Rough figures, taken from calculations and perturbed at random

formula & space group & system & theory & remark & result \\
\hline
m-hafnium oxide & - & oxygen vacancy defect complexed with a zirconium atom occupying a hafnium lattice site (Vac_O–Zr_Hf) & approximate DFT-HSE06 & - & trap depth E_c − E_t (1-/0) 0.48 eV \\
rutile titanium dioxide & #136 & niobium atom occupying a titanium lattice site complexed with a magnesium atom occupying a titanium lattice site (Nb_Ti–Mg_Ti) & approximate DFT-HSE06 & sensitive to the host's soft mode; the host may rearrange around Mg_Ti–Nb_Ti(+1) & trap depth E_c − E_t (1-/1+) 2.72 eV \\